A fitted model's guesses for materials that may not exist (not calculations):

compound; symmetry; system; theory; remark; result
Ba3HfGa10O20; C2/m, no. 12; Ga and Hf on each other's sites, charge: 0; ML-r²SCAN; -; swap energy ΔE_swap for two nearby atoms 0.9 eV
Si11.5Ti9.5Te9.2La3.7O66 glass; -; -; ML-r2SCAN+rVV10; a learned potential made the glass; mass density (ρ) 4.1 g/cm3
Ga3Ru in contact with ZrO2; -; -; ML-r²SCAN; "a learned potential made the glass; this method failed a lab check"; effective metal work function 3.9 eV
KTlGe2Te3; P213, no. 198; -; ML-r2SCAN+rVV10; -; effective mass (holes) 1.0 m_0
ZnSe0.6875Te0.3125/In0.1875Al0.8125P on ZnSe(001); -; -; ML-HSE06 + SOC; this method failed a lab check; valence band offset (ZnSe0.6875Te0.3125 relative to In0.1875Al0.8125P) 0.5 eV
Si–Sc–Al–O–N glass (22 at.% Si, 8.3 at.% Sc, 7.6 at.% Al, 51 at.% O and 11.2 at.% N); -; -; an ML model of a learned potential; -; mass density (ρ) 2.8 g/cm3
ZrCoGaAl4; P-3m1, no. 164; -; ML-r²SCAN; -; ΔE_f -0.4 eV/atom
Sr3MoO6; R-3; -; ML-r²SCAN; -; ε_elec from r2SCAN 3.9
Mg2Mn2TcSn3Pd4; P-4, no. 81; -; ML-r²SCAN; -; G-modulus 36 GPa
GaGeNbO6; I-4, no. 82; H_i; ML-HSE; further charges may be stable; transition level ε(-/0) measured from the VBM 4.3 eV
Ba12Cl5F19; P-62m; (0001) surface; ML-r²SCAN; -; γ_surf 0.3 J/m2
Zn2TaBO6; I-4c2, no. 120; -; ML-r²SCAN; -; bulk modulus 197 GPa
body-centered cubic Mo; -; dilute Au solute; ML-r²SCAN; -; solution energy relative to the elemental solute 1.3 eV
TiSe on CdSe(0001); -; -; ML-r2SCAN with HSE06 band edges; this method failed a lab check; n-SBH -0.3 eV
In0.8Ta0.2O1.7/Si heterojunction; -; -; ML-r2SCAN with hybrid band edges; "a learned potential made the glass; this method failed a lab check"; electron tunneling barrier -0.9 eV
AlPSb (Sb content 12.5%)/Al0.0625Ga0.9375As0.25P0.75 interface, coherently strained to (110)-oriented GaAs; -; -; ML-HSE06 + SOC; this method failed a lab check; conduction band offset (Al0.0625Ga0.9375As0.25P0.75 relative to AlP0.875Sb0.125) 0.3 eV
Fm-3m Au(111) on I-43m Ca4Al6O13(100); -; -; ML-r2SCAN+rVV10 with HSE06 band edges; this method failed a lab check; n-SBH 3.0 eV
As4Se3; Pnma, no. 62; H_i; an ML model of the study of a defect (r2SCAN+rVV10, against HSE06's band edges); further charges may be stable; E_f(defect) at E_F = (E_V + E_C)/2 for the most favorable chemical potentials 1.5 eV
C6H14Cl2N8Pb; P21/c; -; ML-r2SCAN+rVV10; -; m_e* 3 m_0
K4Y4TlBiSe8; I-4, no. 82; -; ML-r2SCAN+rVV10; -; ΔE_f -1.7 eV/atom
Au5Ti3; C2/c, no. 15; -; ML-r²SCAN; -; predicted band gap 0.0 eV
Ge28.8Y5.5O65.8 glass; -; -; ML-r2SCAN+rVV10; a learned potential made the glass; Young's modulus 62 GPa
TiWB2(001) slab; Amm2, no. 38; -; ML-BEEF-vdW, on RPBE's structures; -; adsorption energy ΔE_H calculated with the BEEF-vdW functional -0.9 eV
orthorhombic ScSi(111) contact to orthorhombic Rb2Se3(010); -; -; ML-r2SCAN+rVV10 with HSE06 band edges; this method failed a lab check; n-SBH 0.2 eV